ML estimates for real and hypothetical materials (not simulated directly)

Crystal & Symmetry & System & Theory & Remark & Result \\
\hline
cubic CdSe(111)B with an orthorhombic MoO3(100) overlayer, fit 3 & - & - & ML-r2SCAN+rVV10 with HSE06 band edges & - & VBO (MoO3 relative to CdSe) -2.55 eV \\
Fe on top of ZnTe(001) & - & - & ML-DFT-r2SCAN & - & interface energy 3.39 J m⁻² \\
Ba5Bi4 & Cmce, orthorhombic & - & ML-r2SCAN+rVV10 & - & isotopically pure average lattice thermal conductivity at 300 K (r2SCAN, BTE) 0.72 W/m·K \\
melt-quenched amorphous Se-Te-Sb-As (28 at.% Te, 25 at.% Sb and 6 at.% As, balance Se) & - & - & ML-r2SCAN with HSE06's shift & a learned potential made the glass; this method failed a lab check & predicted optical gap E_opt from Tauc extrapolation 0.90 eV \\
Hf4B4Te4Ir5Ru5 & P-3m1 & - & ML-DFT-r2SCAN & - & bulk modulus B_0 141 GPa \\
melt-quenched amorphous hafnium tantalum zirconium aluminum oxide (Ta/(Hf+Ta+Zr+Al) = 0.23, Zr/(Hf+Ta+Zr+Al) = 0.14, Al/(Hf+Ta+Zr+Al) = 0.07) & - & - & ML-r2SCAN with HSE06's shift & a learned potential made the glass; this method failed a lab check & predicted optical gap E_opt from Tauc extrapolation 4.97 eV \\
cubic BaO(100) grown on orthorhombic Ca2SiO4(010) & - & - & ML-r2SCAN+rVV10 & this method failed a lab check & interfacial work of separation 0.99 J m⁻² \\
ordered Ba0.875Sr0.125Tb2O4(0001) surface & P-3, trigonal & - & ML-DFT-r2SCAN & - & surface energy 0.96 J m⁻² \\
Al2TeO6 & Pnma, orthorhombic & - & ML-DFT-HSE06 & - & predicted E_gap 4.73 eV \\
TaSi15B8P8(40-1) surface & C2, monoclinic & from the bulk band edges & ML-DFT-HSE06 & - & ionization potential (IP) 5.25 eV \\
NaLu3Ru2O9 & P-3m1 & - & ML-DFT-r2SCAN & - & E_f -2.51 eV/atom \\
orthorhombic Bi2TeO5(100) with a hexagonal CdS(10-10) overlayer & - & - & ML-r2SCAN+rVV10 with HSE06 band edges & - & VBO (CdS relative to Bi2TeO5) 0.45 eV \\
In0.125Al0.875As0.875P0.125/GaP1−xSbx (x = 0.8125) interface, coherently strained to (110)-oriented AlAs0.1875Sb0.8125 & - & - & ML-HSE06+SOC & this method failed a lab check & CBO (GaP0.1875Sb0.8125 relative to In0.125Al0.875As0.875P0.125) 0.06 eV \\
SrAgSeF(001) surface & P4/nmm, tetragonal & - & ML-DFT-r2SCAN & - & surface energy 0.70 J m⁻² \\
ordered ZnGeSb0.5As1.5 & C2, monoclinic & As-site vacancy (VAs), in the growth that favours it most & ML-r2SCAN with HSE06 band edges & further charges may be stable & formation energy (E_F = E_g/2) 1.66 eV \\
Ca12Al14O33 & I-4 & interstitial Co & an ML model of the study of a defect (r2SCAN, against HSE06's band edges, with one trapped carrier's self-interaction removed) & further charges may be stable & defect formation energy E_f (E_F at midgap, most favorable chemical potentials) 1.67 eV \\
CoAl(110) on SiO2(110) (rutile structure) & - & - & ML-r2SCAN+rVV10 & this method failed a lab check & interfacial work of separation 1.11 J m⁻² \\
Ho3CuSc2O6 & C2/m, monoclinic & - & ML-r2SCAN+U & - & average electron effective mass 0.96 m₀ \\
Cr2Cu3Te2S4(0001) surface & P-3m1, trigonal & - & ML-RPBE & - & DFT-RPBE OH adsorption energy 1.10 eV \\
C11H12N4 & P-1, triclinic & - & ML-DFT-HSE06 & - & predicted E_gap 3.81 eV \\
Ca8Te4Se3S & P42/nnm & - & ML-HSEsol & without LO-TO splitting & top zone-centre optical mode 247 cm⁻¹ \\
Eu3P6O6N8 & P-3, trigonal & - & ML-DFT-r2SCAN & - & hole effective mass 44 m₀ \\
ordered Cs2MnSb0.5As0.5 & Amm2, orthorhombic & - & ML-DFT-r2SCAN & - & E_f -0.44 eV/atom \\
CaNp2VN4 & Cmcm, orthorhombic & - & ML-DFT-HSE06 & - & predicted E_gap 0.00 eV \\
POF3 (trifluorophosphine oxide) & Cmcm, orthorhombic & - & ML-r2SCAN and r2SCAN+rVV10 & - & high-frequency dielectric constant 1.95 \\
Sr2ZnGa10 & I4/mmm, tetragonal & - & ML-DFT-r2SCAN & - & free-carrier plasma frequency 4.79 eV \\
Sr5Ge2Te2 & Cmce, orthorhombic & - & ML-DFT-r2SCAN & - & bulk modulus B_0 35.2 GPa \\
C16H16Br2V2O3 & P-1, triclinic & - & ML-r2SCAN+rVV10 & - & hole effective mass 20.8 m₀ \\
FeSF & Pmn2_1, orthorhombic & - & ML-DFT-HSE06 & - & predicted E_gap 1.76 eV \\
Rb3TlO2 & Pmmn & - & ML-r2SCAN+rVV10, without spin-orbit coupling, averaged at 300 K, over all directions & - & average effective mass of holes 3.02 m₀ \\
InFeGeO6 & P312, trigonal & - & ML-r2SCAN+U & - & hole effective mass 3.6 m₀ \\
Al host with Tl solute at T = 800 K & - & - & ML-DFT-r2SCAN & - & GB segregation free energy -0.74 eV \\